LaPt2P2C (I4/mmm)
functional: ML-r²SCAN
Debye characteristic temperature from the first moment of the phonon spectrum: 469 K

Yb$_5$Pa$_3$ (P6$_3$/mcm, No. 193)
functional: ML-r²SCAN
resistivity–mean free path product along the worst axis: 47.4 ×10⁻¹⁶ Ω m²